{"formula": "Ir on β-Ga2O3(001)", "xc": "ML-r²SCAN", "interfacial energy [J m-2]": 2.8}